Values estimated by a neural network for real and hypothetical materials.

ML-r²SCAN predicts that the (B_Rh + Rh_B) defect complex in YRh<sub>2</sub>B in P6<sub>2</sub>22 (charge: 0) has a defect formation energy E<sub>form</sub> of a closely spaced antisite pair of 2.98 eV.
ML-r²SCAN predicts that the (Rh_Ge + Ge_Rh) defect complex in Rh<sub>8</sub>Ge in I4/mmm (charge: 0) has a defect formation energy E<sub>form</sub> of a closely spaced antisite pair of 0.13 eV.
ML-r²SCAN predicts that the (Ni_Rh + Rh_Ni) defect complex in Ni<sub>7</sub>Rh in Fm-3m (charge: 0) has a defect formation energy E<sub>form</sub> of a closely spaced antisite pair of -0.18 eV.
ML-r²SCAN gives the (Hf_Mn + Mn_Hf) defect complex in Mn<sub>2</sub>HfS<sub>4</sub> in P4<sub>1</sub>22 (charge: 0) a defect formation energy E<sub>form</sub> of a closely spaced antisite pair of 0.23 eV.